Machine-learning estimates for materials that may not exist:

According to ML-DFT (r2SCAN), Li3La4Cu9Ni3As (space group R3m) has a plasma energy of 2.62 eV.

According to ML-r²SCAN+rVV10, non-crystalline Zr$_{0.89}$Ge$_{0.11}$O$_2$ (remark: a learned potential made the glass) has a formation energy relative to the pure elements of -3.46 eV per atom.

At the ML-DFT (PBEsol) level, LaZr2Si4 (space group Immm) shows a bulk resistivity at room temperature of 30.3 μΩ cm.

At the ML-r²SCAN+rVV10 level, the (110) tetragonal HfTaSi surface (space group P4/nmm) shows an E$_{surf}$ of 2.71 J/m².